Values estimated by a neural network (not first-principles results):

- ZnIn2Se4 (P2/m): ML-HSE06 hybrid DFT estimated bandgap 1.6 eV
- CaGeRh (111) surface (P4/nmm, #129): ML-r²SCAN+rVV10 work function φ 3.7 eV
- β-Al0.5In0.25Ga1.25O3/β-Al0.75Ga1.25O3 on β-Al0.75In0.5Ga0.75O3(010): an ML model of a dielectric-dependent hybrid with spin–orbit coupling (remark: this method failed a lab check) valence band lineup (β-Al0.5In0.25Ga1.25O3 measured from β-Al0.75Ga1.25O3) 0.1 eV
- VZr5Sb3 (P63/mcm, #193): ML-r2SCAN meta-GGA direction-averaged coefficient of linear thermal expansion (CLTE) at 300 K 10 10⁻⁶/K